Estimated by a model fitted to DFT

Within ML-hybrid DFT (HSE06), an interstitial fluorine atom next to a nitrogen-for-carbon substitution in 3C-SiC (F-43m) is found to have a binding energy of the complex ((N_C-F_i) (q = 0) formed from N_C (q = +1) + F_i (q = -1), energy cost of separating the pair) of 0.84 eV.
A titanium-for-lanthanum substitution next to a manganese-for-lanthanum substitution in rhombohedral AlLaO3 (R-3c) was studied in surrogate hybrid DFT (HSE06), where its binding energy of the complex ((Mn_La-Ti_La) (q = 0) formed from Mn_La (q = -1) + Ti_La (q = +1), energy cost of separating the pair) equals 0.41 eV.
An interstitial potassium atom next to a magnesium-for-hafnium substitution in baddeleyite-type HfO2 was studied in ML-predicted hybrid DFT (HSE06), where its binding energy of the complex (neutral pair from neutral constituents, energy cost of separating the pair) equals 4.9 eV.
A silicon-for-oxygen substitution next to a chlorine-for-oxygen substitution in cubic In2O3 was studied in ML-estimated hybrid DFT (HSE06), where its binding energy of the complex ((Cl_O-Si_O) (q = 0) formed from Cl_O (q = +1) + Si_O (q = -1), energy cost of separating the pair) equals 0.5 eV.
Within ML-hybrid DFT (HSE06), an interstitial iron atom next to substitutional sulfur in cubic diamond (C) is found to have a binding energy of the complex ((S_C-Fe_i) (q = +3) formed from S_C (q = +2) + Fe_i (q = +1), energy cost of separating the pair) of -2.26 eV.
Ca on Mg's site next to interstitial Na in MgO (Fm-3m) was studied in ML-predicted hybrid DFT (HSE06), where its binding energy of the complex (EF at midgap, energy cost of separating the pair) equals -0.01 eV.
Within ML-estimated hybrid DFT (HSE06), an interstitial iron atom next to a silicon-for-phosphorus substitution in zincblende GaP (F-43m) is found to have a binding energy of the complex ((Si_P-Fe_i) (q = -1) formed from Si_P (q = -1) + Fe_i (q = 0), energy cost of separating the pair) of 0.15 eV.
A lithium-for-aluminum substitution next to a carbon-for-oxygen substitution in θ-Al2O3 (C2/m) was studied in ML-predicted hybrid DFT (HSE06), where its binding energy of the complex ((C_O-Li_Al) (q = +2) formed from C_O (q = +3) + Li_Al (q = -1), energy cost of separating the pair) equals 5.33 eV.
Within estimated hybrid DFT (HSE06), a silicon-for-gallium substitution next to a phosphorus-for-oxygen substitution in monoclinic Ga2O3 is found to have a binding energy of the complex (neutral pair from neutral constituents, energy cost of separating the pair) of 1.93 eV.
A titanium-for-zirconium substitution next to a carbon-for-zirconium substitution in monoclinic ZrO2 was studied in ML-estimated hybrid DFT (HSE06), where its binding energy of the complex (Fermi level at the host's own trapped hole's level, energy cost of separating the pair) equals 0.3 eV.
Within estimated hybrid DFT (HSE06), a vacancy on the hafnium sublattice next to a potassium-for-hafnium substitution in monoclinic ZrHfO4 (Pc) (an ordered alloy) is found to have a binding energy of the complex ((K_Hf-V_Hf) (q = -2) formed from K_Hf (q = -1) + V_Hf (q = -1), energy cost of separating the pair) of 1.93 eV.
A carbon-for-hafnium substitution next to a barium-for-hafnium substitution in hafnon (HfSiO4) was studied in ML-hybrid DFT (HSE06), where its binding energy of the complex (EF at midgap, energy cost of separating the pair) equals 1.27 eV.